# Approximate values from a learned model for materials that may not exist

When Li vacancy (v_{Li}) diffusion in KLiMgBr4 (No. 74) (ion charge: 1, path: the easiest) is calculated with ML-HSE06 on a learned potential's paths, the diffusion energy barrier is 0.1 eV.
We ran ML-r2SCAN+rVV10 on a learned potential's paths on S migration by the interstitial mechanism in Cd8Te7S (F-43m) (path: the easiest) and found that its diffusion energy barrier is 0.6 eV.
When Ge_{i} migration in S2Ge (No. 225) (path: the easiest) is calculated with ML-r2SCAN on a learned potential's paths, the diffusion energy barrier is 0.8 eV.
We ran ML-r2SCAN on a learned potential's paths on K vacancy (v_{K}) diffusion in K2In2As3 (No. 12) (ion charge: 2, path: the easiest) and found that its diffusion energy barrier is 0.5 eV.
We ran ML-r2SCAN on a learned potential's paths on O vacancy (v_{O}) diffusion in Ba8Sc4PtO16 (No. 2) (ion charge: -2, path: the easiest) and found that its diffusion energy barrier is 0.9 eV.
We ran ML-r2SCAN on a learned potential's paths on Sr_{i} migration in Sr5(AsO4)3F (No. 176) (ion charge: 2, path: the easiest) and found that its diffusion energy barrier is 1.1 eV.
When O migration by the vacancy mechanism in Gd7FeSc8O16 (R-3m) (path: the easiest) is calculated with ML-r2SCAN on a learned potential's paths, the diffusion energy barrier is 1.8 eV.
We ran ML-HSE06 on a learned potential's paths on Cu vacancy (v_{Cu}) diffusion in Ba2Sc2InCuTe6 (No. 63) (ion charge: 1, path: the easiest) and found that its diffusion energy barrier is 1.2 eV.
When Ba_{i} migration in Ba3Si23 (No. 190) (path: the easiest) is calculated with ML-r2SCAN on a learned potential's paths, the diffusion energy barrier is 0.9 eV.
When O vacancy (v_{O}) diffusion in ZnCrGaO4 (No. 160) (ion charge: -2, path: the easiest) is calculated with ML-r2SCAN on a learned potential's paths, the diffusion energy barrier is 1.3 eV.
When O vacancy (v_{O}) diffusion in Mn4B6O12Te (No. 217) (ion charge: -2, path: the easiest) is calculated with ML-r2SCAN+U on a learned potential's paths, the diffusion energy barrier is 1.1 eV.
When Sr vacancy (v_{Sr}) diffusion in BaSr7Mn2Ti6O24 (No. 38) (ion charge: 2, path: the easiest) is calculated with ML-r2SCAN+U on a learned potential's paths, the diffusion energy barrier is 4.0 eV.
When Mg migration by the interstitial mechanism in MgSiAs2 (I-42d) (charge: 2, path: the easiest) is calculated with ML-r2SCAN on a learned potential's paths, the diffusion energy barrier is 0.3 eV.
We ran ML-r2SCAN+rVV10 on a learned potential's paths on Bi vacancy (v_{Bi}) diffusion in Bi2SiS5 (No. 4) (ion charge: 3, path: the easiest) and found that its diffusion energy barrier is 1.1 eV.
When Ba_{i} migration in barium tetragermanate-type BaSi4O9 (No. 150) (ion charge: 2, path: the easiest) is calculated with ML-HSE06 on a learned potential's paths, the diffusion energy barrier is 2.6 eV.
We ran ML-r2SCAN on a learned potential's paths on Ca_{i} migration in CaAl2O(BO3)2 (No. 167) (ion charge: 2, path: the easiest) and found that its diffusion energy barrier is 1.1 eV.
We ran ML-r2SCAN on a learned potential's paths on Zn vacancy (v_{Zn}) diffusion in ZnTiO3 (No. 148) (ion charge: 2, path: the easiest) and found that its diffusion energy barrier is 0.8 eV.
When Ta migration by the vacancy mechanism in PbTa2O6 (P4/mmm) (charge: 2, path: the easiest) is calculated with ML-HSE06 on a learned potential's paths, the diffusion energy barrier is 3.1 eV.
When Hf migration by the interstitial mechanism in TaHf2 (P3m1) (path: the easiest) is calculated with ML-r2SCAN on a learned potential's paths, the diffusion energy barrier is 0.3 eV.
We ran ML-r2SCAN on a learned potential's paths on Sn_{i} migration in Sn (No. 139) (path: the easiest) and found that its diffusion energy barrier is 0.0 eV.
When Hf vacancy (v_{Hf}) diffusion in HfMoSb (No. 139) (path: the easiest) is calculated with ML-r2SCAN on a learned potential's paths, the diffusion energy barrier is 2.0 eV.
We ran ML-HSE06 on a learned potential's paths on Si vacancy (v_{Si}) diffusion in Ge3Si (No. 122) (ion charge: 2, path: the easiest) and found that its diffusion energy barrier is 1.0 eV.
We ran ML-HSE06 on a learned potential's paths on Au migration by the interstitial mechanism in Au2MgSiS4 (Pmn21) (charge: 1, path: the easiest) and found that its diffusion energy barrier is 0.2 eV.
We ran ML-r2SCAN on a learned potential's paths on Zn vacancy (v_{Zn}) diffusion in ZnN2 (No. 14) (ion charge: 2, path: the easiest) and found that its diffusion energy barrier is 1.0 eV.
We ran ML-HSE06 on a learned potential's paths on Cu_{i} migration in Cu2ZnGeO4 (No. 31) (ion charge: 1, path: the easiest) and found that its diffusion energy barrier is 0.1 eV.
We ran ML-r2SCAN on a learned potential's paths on Sr migration by the interstitial mechanism in Sr2CuO3 (Immm) (charge: 2, path: the easiest) and found that its diffusion energy barrier is 1.2 eV.
When O vacancy (v_{O}) diffusion in LaNbO4 (No. 12) (ion charge: -2, path: the easiest) is calculated with ML-r2SCAN+U on a learned potential's paths, the diffusion energy barrier is 0.4 eV.
When O vacancy (v_{O}) diffusion in CoSiO3 (No. 148) (ion charge: -2, path: the easiest) is calculated with ML-r2SCAN on a learned potential's paths, the diffusion energy barrier is 1.1 eV.
We ran ML-r2SCAN on a learned potential's paths on Sc vacancy (v_{Sc}) diffusion in Sc8Co2Sb (No. 12) (path: the easiest) and found that its diffusion energy barrier is 0.5 eV.
When O vacancy (v_{O}) diffusion in BiTi8O7 (No. 65) (path: the easiest) is calculated with ML-r2SCAN on a learned potential's paths, the diffusion energy barrier is 1.6 eV.
We ran ML-HSE06 on a learned potential's paths on O vacancy (v_{O}) diffusion in SrTa3BiAs2O15 (No. 14) (ion charge: -2, path: the easiest) and found that its diffusion energy barrier is 1.0 eV.
When Zn_{i} migration in MgZn3S4 (No. 215) (ion charge: 2, path: the easiest) is calculated with ML-HSE06 on a learned potential's paths, the diffusion energy barrier is 0.8 eV.